Surrogate-model predictions for possibly hypothetical materials (not first-principles results).

Calculations on the silver–iridium anti-site defect pair in tetragonal Ir2Ag [I4/mmm, no. 139] (charge: 0) with ML-r2SCAN meta-GGA yield a formation energy of a close antisite pair of 0.53 eV.

With ML-r2SCAN meta-GGA, we obtain for orthorhombic SrMg4Au [Pmma, no. 51] a compression modulus of 38.0 GPa.

With ML-HSE06 hybrid DFT, we obtain for tetragonal Na2USiO6 [I41/acd, no. 142] an estimated energy band gap of 4.18 eV.

With ML-r2SCAN+rVV10, we obtain for amorphous Al0.6Si0.27Ge0.13Ox (remark: a learned potential made the glass) a modulus of elasticity in tension of 110 GPa.